Surrogate-model predictions

Crystal, Theory, Remark, Result
P63/mmc Sm(0001) on P6/mmm NbAu2(11-20), ML-predicted r²SCAN+rVV10, -, interface separation energy 3.38 J/m²
Na(110) on lithium niobate-structured LiTaO3(10−10), ML-predicted r²SCAN+rVV10, this method failed a lab check: a work of adhesion's change between two substrates, work of interfacial separation per unit area 0.77 J/m²